Estimated by a model fitted to DFT

crystal  space group  system  functional  migration barrier [eV]
SiC  F-43m  vanadium hopping between interstitial positions, 3C, neutral charge state  surrogate HSE  2.39